According to ML-r²SCAN+rVV10, hexagonal AlN(11-20) deposited on cubic C(100) (remark: this method failed a lab check) has a work of separation of 4.38 J/m².